# Surrogate-model predictions (not simulated directly)

ML-r²SCAN run on Mn6Zn2In4As3N3 (#121) finished: bulk modulus B = 75 GPa
ML-r2SCAN+U+rVV10 run on HgWSeO7 (#1) finished: bulk modulus B = 59 GPa